Machine-learning estimates, not calculations

According to ML-predicted r2SCAN+rVV10, an Ag3Sn (021)/Nb (110) stack has a work of separation of 2.8 J m-2. According to ML-predicted r2SCAN+rVV10, a NiSb (0001)/Ni3C (01-12) stack has a work of separation of 4 J m-2. At the ML-predicted r2SCAN+rVV10 level, a Li (110)/NbPd3 (001) stack shows a work of separation of 2.6 J m-2. According to ML-predicted r2SCAN+rVV10, a SrSn2As2 (0001)/GeSe (001) stack (remark: this method failed a lab check: work of separation) has a work of separation of 0.4 J m-2. At the ML-predicted r2SCAN+rVV10 level, a CrB4 (101)/NiSb2 (010) stack shows a work of separation of 1.7 J m-2. At the ML-predicted r2SCAN+rVV10 level, I-42d CuGaS2(110) on P-3m1 SrMg2As2(0001) shows a work of separation of 0.9 J m-2. According to ML-predicted r2SCAN+rVV10, a TiAl (001)/ScGe2 (021) stack has a work of separation of 3.6 J m-2. At the ML-predicted r2SCAN+rVV10 level, a K2PtCl4 (001)/Ba2ZnSb2 (010) stack shows a work of separation of 0.4 J m-2. According to ML-predicted r2SCAN+rVV10, NiGe (011) covered by Be (0001) (remark: this method has passed no lab check, and failed one on pairs that react) has a work of separation of 2 J m-2. At the ML-predicted r2SCAN+rVV10 level, an Ir4Si5 (001)/Be2C (111) stack (remark: this method failed a lab check: work of separation) shows a work of separation of 1.8 J m-2. According to ML-predicted r2SCAN+rVV10, I41/amd WB(001) on P63/mmc Pr(0001) has a work of separation of 3.2 J m-2. At the ML-predicted r2SCAN+rVV10 level, Fd-3m Si(110) on Fm-3m Mg2Ge(110) shows a work of separation of 1.9 J m-2. At the ML-predicted r2SCAN+rVV10 level, a Mo2C (101)/InSe (0001) (P63/mmc) stack (remark: this method failed a lab check: work of separation) shows a work of separation of 1.5 J m-2. At the ML-predicted r2SCAN+rVV10 level, a TaB2 (10-11)/SrMg2As2 (0001) stack (remark: this method failed a lab check: work of separation) shows a work of separation of 1.2 J m-2. According to ML-predicted r2SCAN+rVV10, a VB (001)/β-Co (110) stack has a work of separation of 4.6 J m-2. At the ML-predicted r2SCAN+rVV10 level, Fm-3m Tl2PtCl6(111) on Cccm SrGa2Te4(110) shows a work of separation of 0.4 J m-2. According to ML-predicted r2SCAN+rVV10, an AlTi4N3 (0001)/Ru (10-11) stack has a work of separation of 6.3 J m-2. At the ML-predicted r2SCAN+rVV10 level, a WB (001)/PbCl2 (100) stack (remark: this method failed a lab check: work of separation) shows a work of separation of 1.1 J m-2. At the ML-predicted r2SCAN+rVV10 level, a Gd2Ti2O7 (110)/cubic CdS (110) stack shows a work of separation of 0.6 J m-2. At the ML-predicted r2SCAN+rVV10 level, a BaSe3 (100)/Sb2TeSe2 (0001) stack shows a work of separation of 0.3 J m-2. According to ML-predicted r2SCAN+rVV10, a cubic TaN (100)/CaMg2N2 (0001) stack (remark: this method failed a lab check: work of separation) has a work of separation of 1.6 J m-2. According to ML-predicted r2SCAN+rVV10, Fddd Sc2Se3(001) on F-43m SiGe(110) has a work of separation of 1.3 J m-2. According to ML-predicted r2SCAN+rVV10, a Hf (10-10)/Ag2SO4 (111) stack (remark: this method failed a lab check: work of separation) has a work of separation of 3.1 J m-2. According to ML-predicted r2SCAN+rVV10, Y(0001) on NiGe(111) (MnP structure) (remark: this method has passed no lab check, and failed one on pairs that react) has a work of separation of 3.1 J m-2.